ML-r2SCAN meta-GGA gives MgCN2 [Cmcm] a bulk modulus B of 100 GPa.
ML-r2SCAN meta-GGA predicts that rhombohedral Mo12Co17 [R3m] has a shear elastic modulus of 98 GPa.
ML-r2SCAN meta-GGA gives Zr3Au on an AlGaAs2(001) substrate an interfacial energy σ of -0.28 J m-2.
ML-r2SCAN meta-GGA predicts that amorphous Zr-W-Si alloy (17 at.% W and 16 at.% Si, balance Zr) (remark: a learned potential made the glass) has a density of 7.90 g/cm3.
ML-r2SCAN+rVV10 predicts that Be3Bi2P4 [P2] has a ħω_p of 2.16 eV.
ML-r2SCAN meta-GGA predicts that the (112) surface plane of orthorhombic Nb2W3Mo3 [Immm] has a γ_surf of 3.15 J m-2.
ML-r2SCAN meta-GGA predicts that tetragonal Sr2CaMg3 [P4/mmm] has a predicted energy gap of 0.00 eV.
ML-r2SCAN with HSE06 band edges predicts that RhO2 on 3C-SiC(001) (remark: this method failed a lab check) has a φ_Bn of 0.58 eV.
ML-r2SCAN meta-GGA predicts that orthorhombic KTbCr2O8 [P212121] has a static dielectric constant ε_0 of 8.3.
ML-r2SCAN meta-GGA gives rhombohedral TiNi3 [R-3m] a ħω_p of 2.09 eV.
ML-r2SCAN meta-GGA gives rhombohedral Mg2In2S5 [R3m] an ε_elec from r2SCAN of 5.44.
ML-r2SCAN meta-GGA predicts that an isolated Mg impurity in bcc Cr has a dissolution energy from the elemental solute of 1.29 eV.